# Surrogate-model predictions

crystal	space group	functional	ε″ (interband, 2 eV)
Au4MgCa	#216	ML-r2SCAN	10.4
Co3NiS4	#166	ML-r²SCAN+rVV10	19.6
PdAg4La5	#123	ML-r2SCAN	12.9
PuU2Rb3S6	#12	ML-r²SCAN+rVV10	1.24